Properties predicted by machine learning (not first-principles results).

La2Pd2GeAg [#187] by ML-DFT (r2SCAN) -> plasma frequency 3.4 eV
Sr2Ca4Ta2Te12Pt [#160] by ML-DFT (r2SCAN) -> plasma frequency 1.1 eV
InNi8Y3 [#166] by ML-DFT (r2SCAN) -> plasma frequency 2.7 eV
IrY8As3Te4 [#166] by ML-r2SCAN+rVV10 -> plasma frequency 2.2 eV
Pr2ScIr4Al3 [P-4m2] by ML-DFT (r2SCAN) -> plasma frequency 3.4 eV
Mn2Re2C [#164] by ML-DFT (r2SCAN) -> plasma frequency 2.9 eV
AgSbF2 [#166] by ML-r2SCAN+U+rVV10 -> plasma frequency 5.5 eV
ordered LaIn0.8Al0.2 [#123] by ML-DFT (r2SCAN) -> plasma frequency 3.0 eV
FeTiSi2 [#2] by ML-DFT (r2SCAN) -> plasma frequency 1.4 eV
Sc4CoZn3 [Im-3m] by ML-DFT (r2SCAN) -> plasma frequency 3.8 eV
Pd2LaSbP [#129] by ML-DFT (r2SCAN) -> plasma frequency 3.7 eV
GaLaAs [#194] by ML-DFT (r2SCAN) -> plasma frequency 3.4 eV
Au16RhGa12Sc3Sr8 [#99] by ML-DFT (r2SCAN) -> plasma frequency 3.8 eV
NiAgGa4 [P4/mmm] by ML-DFT (r2SCAN) -> plasma frequency 7.4 eV
Bi2Ti2Ba [#139] by ML-DFT (r2SCAN) -> plasma frequency 1.7 eV
Ga3Pt7 [#12] by ML-DFT (r2SCAN) -> plasma frequency 3.1 eV
Dy4NaSb4 [#217] by ML-r2SCAN+rVV10 -> plasma frequency 2.2 eV
Cd2Ni7Y [#139] by ML-DFT (r2SCAN) -> plasma frequency 3.5 eV
Ta4Nb2V3Au3C2N [C2/m] by ML-DFT (r2SCAN) -> plasma frequency 2.6 eV
Au6In6Al2Zr [#59] by ML-DFT (r2SCAN) -> plasma frequency 4.3 eV
Ni5Fe21Ta2B9 [#5] by ML-DFT (r2SCAN) -> plasma frequency 2.4 eV
AlAg3Sr4 [#25] by ML-DFT (r2SCAN) -> plasma frequency 3.2 eV
RhW4V5 [#123] by ML-DFT (r2SCAN) -> plasma frequency 4.7 eV
Y8Si3AsPd3 [#166] by ML-r2SCAN+rVV10 -> plasma frequency 2.0 eV